Estimates, from a fitted model

Columns: ML-estimated fundamental band gap [electronvolts]; ML-estimated incompressibility [GPa]
Li4Si3WO11, 4.74 71
CdAuPS₄, 2.54 37.1
SrZr₂Ag₂Se₆, 1.11 55
TbTe₃SI₁₃, 1.52 10.9
Ca₃In₂P₄, 1.48 55
La₀.₅Pr₀.₅OI, 4.47 35.2
Al₂P₃H₃O₈.₅S₀.₅, 7.11 45.2
Al₀.₉Ga₀.₁Sb₀.₅As₀.₅, 1.58 66
NdAgTe₂ (#164), 1.17 45.1
BaSrMgP₂, 1.71 43.7
Ti2TlAs3O12, 2.92 70
CoH₉N₃Br₃ (#11), 3.12 19.1
Ba3Rh4O9, 1.56 106
LaEu₀.₆Fe₂Bi₀.₄O₆, 1.92 155
GeS₀.₁Se₀.₉, 1.21 36.2
Sr₃Tb₂(PO₄)₄, 7.02 92
Co₀.₁Te₂Ru₀.₉, 0.23 112
Cd(NH₃)₂Br₂, 4.30 20.8
Na₃ZnBrCl₄O₃ (#62), 3.61 21.2
ZnS₀.₇Se₀.₃, 3.19 74
Bi₁.₂Gd₀.₈Si₃O₉, 4.76 89
RuSbS₀.₉₆Se₀.₀₄, 0.91 128
Na₆SnS₄, 2.59 28.1
Sr0.98Ca0.02Mg2P2, 2.10 55